Br₃ClPbTl₂ in Immm, #71 by ML-r²SCAN shifted to the HSE06 gap+SOC → long-wavelength index of refraction 2.21
Ca₁₁Ge₄O₁₈S in I4/mmm, #139 by ML-r²SCAN shifted to the HSE06 gap → long-wavelength index of refraction 1.85